1. amorphous SiO2/HfO2 gate stack with 75% In–25% Sn oxide dipole layer: ML-r²SCAN (remark: a learned potential made the glass; this method failed a lab check; the HfO2 is largely crystalline) gate threshold voltage shift -0.13 V
2. Cr6 Mn1 O22 Sr10 [P-1], O vacancy (V_O) diffusion, ion charge: -2, path: the easiest: ML-HSE06 on a learned potential's paths migration barrier 1.0 eV
3. Hf2 O5 Se2 Y2 [I4/mmm], Mg dopant on an Y site (Mg_Y): ML-r²SCAN with HSE06 band edges (remark: further charges may be stable) trap level E_t − E_v (0/-) 0.2 eV
4. KSr2Nb3O10 [Pca21]: ML-r²SCAN electron effective mass m* 0.6 m_e
5. Ca1 Ir2 P2 [P3221], Zn dopant on a P site (Zn_P): ML-r²SCAN with HSE06 band edges (remark: further charges may be stable) trap level E_t − E_v (0/-) 0.0 eV
6. Fm-3m TiN(100) on P4/mmm Ca3BN3(110): ML-r²SCAN+rVV10 (remark: this method failed a lab check) ideal work of separation 1.1 J/m²
7. Ac3 Ba1 Nb1 O8 [Cmcm]: ML-HSE high-frequency dielectric constant 3.8
8. MoTe2 monolayer with an Al0.9Mg0.1O1.45 overlayer: ML-r²SCAN with hybrid band edges (remark: a learned potential made the glass; this method failed a lab check) conduction band offset (CBO, barrier for electrons) 1.7 eV